The following values are all machine-learning estimates of the named functional's results, rather than calculations or measurements. Some random noise has been added.

Note on manganese at an interstitial site at the buried interface of Hf5Ge3 (Mn5Si3 type)-covered SiGe (100) (remark: an idealized interface): interface segregation energy (referenced to the dopant inside the semiconductor, negative if the best interface site attracts it) with ML-r2SCAN is about -2.4 eV.
With the ML-r2SCAN functional, the segregation energy (minimum dopant energy over interface sites minus its energy within the semiconductor) for one tungsten atom in an interstitial position at the junction of Ca and SiGe (100) (remark: an idealized interface) works out to -1.2 eV.
Checked the ML-r2SCAN dopant segregation energy (best interface site relative to the semiconductor interior, negative if the interface is preferred) for beryllium on a host lattice site in the interfacial region of Ba (bcc)/SiGe (110) (remark: an idealized interface) and got about -1.61 eV.
For tellurium occupying one Ge site at the interface of Ge (100) with an overlayer of GdSi (FeB type) (remark: an idealized interface), ML-r2SCAN gives the best-site segregation energy (interface minus semiconductor interior) as -4.0 eV.
Going by ML-r2SCAN, the solute segregation energy (energy with the dopant at its preferred interface site less that with it in the semiconductor) for a single bismuth atom replacing Si at the junction of Ta2Co (relaxed from COD 1524529) and Si (111) (remark: an idealized interface) should be -1.3 eV.
ML-r2SCAN predicts the interface segregation energy (lowest-energy interface site minus semiconductor bulk site) for an interstitial molybdenum atom at the Si (100) face beneath a layer of amorphous Y0.8Al0.2O1.5 (remark: an idealized interface; a learned potential made the glass) to be about 0.2 eV.
Based on ML-r2SCAN, the interfacial segregation energy for one nitrogen atom in place of a host Si atom at the SiGe (100) face beneath a layer of Hf5Ga3 (relaxed from COD 1523286) (remark: an idealized interface) is estimated at about -5.1 eV.
The ML-r2SCAN best-site segregation energy (interface minus semiconductor interior) for gallium at a site normally held by Si at the plane of contact between NiB and Si (110) (remark: an idealized interface) is about -0.67 eV.
The predicted dopant segregation energy for hydrogen at an interstitial site at the boundary between Si3Ge (001) and a film of amorphous Ta0.8B0.2O2.3 (remark: an idealized interface; a learned potential made the glass), using ML-r2SCAN, is about -1.1 eV.
Turning to the ErS (relaxed from COD 1527342)/Si (111) interface with substitutional tellurium (remark: an idealized interface), the ML-r2SCAN interface segregation energy (lowest-energy interface site minus semiconductor bulk site) amounts to about -2.4 eV.
The ML-r2SCAN prediction for the segregation energy (dopant energy at the best interface site minus that inside the semiconductor) of Cr (bcc) on SiGe (100) with magnesium at a site normally held by Si at the interface (remark: an idealized interface) is -1.6 eV.
[ML-r2SCAN] The interfacial segregation energy for the Na_i defect at the interface that SiGe (100) forms with Na (remark: an idealized interface) is -1.0 eV.
ML-r2SCAN puts the interfacial segregation energy (energy at the preferred interface site, taking the semiconductor interior as zero) for a substitutional tin atom at the boundary between Ge (111) and a film of Gd5Si3 (remark: an idealized interface) at -0.3 eV.
Property: bulk-to-interface transfer energy (dopant energy at the best interface site minus that in the semiconductor); system: the Cl_i defect at the interface of Ge (100) with an overlayer of ZrSi2 (remark: an idealized interface); ML-r2SCAN value: -2.7 eV.
The ML-r2SCAN result for the dopant segregation energy of the O_i defect placed at the YRh2-on-Si (100) interface (remark: an idealized interface) is -0.5 eV.
The ML-r2SCAN result for the interfacial dopant segregation energy of one phosphorus atom in place of a host Si atom placed at the Ta-on-Si (110) interface (remark: an idealized interface) is about -1.37 eV.
Result for the Fe/Ge (110) interface with an interstitial oxygen atom (remark: an idealized interface), ML-r2SCAN level, interface segregation energy (referenced to the dopant inside the semiconductor, negative if the best interface site attracts it): -0.3 eV.
[ML-r2SCAN] The bulk-to-interface segregation energy for a substitutional antimony atom in the interfacial region of YGe/Si (111) (remark: an idealized interface) is about -1.00 eV.
